formula	symmetry	case	functional	remark	(+1/0) level relative to the valence band maximum [eV]
K5BiMo4O16	C2/c	Mo on Bi's site	ML-HSE06	further charges may be stable	2.70
sillenite-type Bi12TiO20	-	vacant Bi site (Va(Bi))	ML-HSE06	further charges may be stable	1.05
Al1 Ga1 O3	C2/m	Si substitutional on Ga (Si(Ga))	ML-r2SCAN with HSE06 band edges	further charges may be stable	5.09
BiI3	P-31m	Se on Bi's site	ML-HSE06	further charges may be stable	1.14